Within ML-r2SCAN+rVV10, WC (10-11)/NaAlF$_4$ (010) (remark: this method failed a lab check) is found to have a work of interfacial separation of 0.53 J/m2.

HfO$_2$ (001) [Pbca]/ThOTe (001) was studied in ML-r2SCAN+rVV10 (remark: this method failed a lab check), where its work of interfacial separation equals 0.41 J/m2.

Within ML-r2SCAN+rVV10, ε-GaSe (0001)/SrHCl (001) (remark: this method failed a lab check) is found to have a work of interfacial separation of 0.21 J/m2.

Within ML-r2SCAN+rVV10, CuGaSe$_2$ (101)/Ca$_2$GeO$_4$ (100) (remark: this method failed a lab check) is found to have a work of interfacial separation of 0.71 J/m2.